ML-r²SCAN with HSE06 band edges predicts that Si-site Pt in barium tetragermanate-type BaSi$_4$O$_9$ [P321] (under the most favorable growth conditions for the defect) (remark: further charges may be stable) has a formation energy with Fermi level in mid gap of 2.11 eV.
ML-r²SCAN with HSE06 band edges predicts that Bi-site Pb in Al$_5$Bi$_3$O$_{12}$ [Ia-3d] (under the most favorable growth conditions for the defect) (remark: further charges may be stable) has a formation energy with Fermi level in mid gap of -0.13 eV.